Learned estimates of DFT results for known or invented materials (not calculations).

- AgBa24Mo7O48 (space group No. 2): ML-r2SCAN meta-GGA predicted electronic band gap 0.36 eV
- LiMn3S6 (space group No. 12): ML-r2SCAN+rVV10 average linear thermal expansion coefficient at 300 K 17.8 ppm/°C
- a-Al2O3-BaO (molar ratio 80.2:19.8): ML-r2SCAN meta-GGA (remark: a learned potential made the glass) static relative permittivity 9.0
- β-Co(110)/ZnBr2(0001) [P-3m1] Schottky contact, coincidence cell 2: ML-r2SCAN+rVV10 with HSE06 band edges (remark: this method failed a lab check) barrier height ΦBn 0.51 eV
- SiGe (Ge content 71.875%)/SiGe (Ge content 25%) heterojunction grown on Si0.40625Ge0.59375(001): ML-HSE06 + spin-orbit coupling (remark: this method failed a lab check) CBO (second layer − the first layer) -0.43 eV
- Co2Fe2Pd6RhRu (space group No. 65): ML-r2SCAN meta-GGA predicted electronic band gap 0.00 eV
- AgBa3BiO6 (space group No. 167): ML-r2SCAN meta-GGA effective mass (holes) 4.9 m_0
- AuCu4 (space group No. 71), (1 0 1) facet: ML-r2SCAN meta-GGA E_vac − EF 4.70 eV
- CaPb2WO6 (space group P21/c): ML-r2SCAN+rVV10 effective mass (holes) 1.66 m_0
- K4ReO4 (space group C2/m): ML-r2SCAN+rVV10 electron band mass 11.5 m_0
- InTi gate electrode on a-SiO2: ML-r2SCAN meta-GGA (remark: a learned potential made the glass) unrelaxed W_sep 0.37 J m⁻²
- MnO6Re2 (space group No. 162): ML-r2SCAN meta-GGA formation enthalpy -1.72 eV atom⁻¹
- tungsten dinitride (space group No. 225): ML-r2SCAN meta-GGA bulk elastic modulus 202 GPa
- HfSe2(0001)/rhombohedral ScSe(0001) heterostructure: ML-r2SCAN+rVV10 with HSE06 band edges VBO (film − the substrate) -0.05 eV
- Os(0001) coating on Hf-terminated orthorhombic perovskite-type SrHfO3(010): ML-r2SCAN+rVV10 with HSE06 band edges barrier height ΦBn 2.73 eV
- C2H9AsN4O4S (space group P-1): ML-HSE06 hybrid DFT predicted electronic band gap 4.62 eV
- Co3Y (space group No. 221): ML-r2SCAN meta-GGA bulk resistivity at room temperature 38.7 micro-ohm cm
- Mg on AlGaN2(10-10): ML-r2SCAN with HSE06 band edges (remark: this method failed a lab check) barrier height ΦBn 2.06 eV
- Ba2Se3Zn (space group No. 15): ML-DFT (PBEsol) shear modulus G 19.8 GPa
- β-(Al0.25Ga0.75)2O3/β-Al1.25In0.5Ga0.25O3 heterojunction grown on β-Ga2O3(−201): an ML model of a dielectric-dependent hybrid + spin-orbit coupling (remark: this method failed a lab check) VBO (first layer − the second layer) -0.13 eV
- Nb9S6Si2 (space group No. 189), (21-30) facet: ML-DFT (PBEsol) surface energy 1.21 J m⁻²
- HK2Mn2NaO4 (space group No. 12): ML-r2SCAN meta-GGA predicted electronic band gap 2.33 eV
- CoS2Sb (space group No. 166), (20-25) facet: ML-r2SCAN meta-GGA surface energy 0.55 J m⁻²
- β-Al0.25Ga1.75O3/β-Ga2O3 on β-Al0.75Ga1.25O3(001): an ML model of a dielectric-dependent hybrid + spin-orbit coupling (remark: this method failed a lab check) VBO (first layer − the second layer) -0.01 eV